ML estimates for materials that may not exist (not simulated directly)

We ran ML-r2SCAN meta-GGA on Li7AmO6 [R3] and found that its CBM effective mass is 15.3 m₀. We ran ML-r²SCAN+U on aluminum(II) oxide [P2/c] and found that its B0 is 80 GPa. When a-Al0.53Hf0.25Si0.22Ox is calculated with ML-r²SCAN with HSE06's shift (remark: a learned potential made the glass; this method failed a lab check), the estimated Eg (Tauc) is 6.01 eV. When the interface between PdSn4 and AlN (0001) is calculated with ML-r²SCAN with HSE06 band edges (remark: this method failed a lab check), the Ec − EF at the interface is 2.35 eV.